Calculated results with some random noise added

With approximate HSE06, we obtain for substitutional Zr on the Al sublattice beside substitutional Ga on the Al sublattice in wurtzite AlN (space group P63mc) a defect-pair binding energy for Ga_Al(0) + Zr_Al(+1) → Ga_Al–Zr_Al(+1) of 0.43 eV.

Calculations on N on the O site paired with Y replacing a Hf atom in polar orthorhombic HfO2 with approximate HSE06 yield a binding energy (positive if they attract) (Fermi level at the conduction band's bottom) of -0.63 eV.

With approximate HSE06, we obtain for the nearest-neighbour configuration of C at a site normally held by O and Ca occupying one Zr site in baddeleyite (ZrO2) (remark: C_O(+6) may not be converged) a binding energy (positive if they attract) (C_O(+6) + Ca_Zr(-2) → C_O–Ca_Zr(+4)) of 3.16 eV.

Calculations on the Ti-on-Al substitution adjacent to one C atom in place of a host Al atom in alpha-Al2O3 (space group R-3c) with approximate HSE06 (remark: C_Al–Ti_Al(0) has rearranged away from the named sites) yield a binding energy (positive if they attract) (Fermi level at mid-gap) of 0.73 eV.

With approximate HSE06, we obtain for S replacing a N atom paired with a missing Ga atom in wurtzite GaN (remark: S_N–v_Ga can rearrange into a lower defect) a binding energy of the +1 complex of 2.32 eV.

With approximate HSE06, we obtain for B on Si's site next to a vacancy of Si in c-Si a fixed-charge binding energy for B_Si(-1) + v_Si(+2) → B_Si–v_Si(+1) of 1.04 eV.

Calculations on one Mg atom in place of a host Ga atom and C substituting for As side by side in zinc-blende GaAs with approximate HSE06 yield a charge-conserving binding energy for C_As(-1) + Mg_Ga(-1) → C_As–Mg_Ga(-2) of -0.04 eV.

Calculations on a nearest-neighbor pair of an oxygen vacancy and a vacancy on the oxygen site in hexagonal La2O3 with approximate HSE06 (remark: a level of v_O(-1) may be missing) yield a complex binding energy for total charge -1 of -0.39 eV.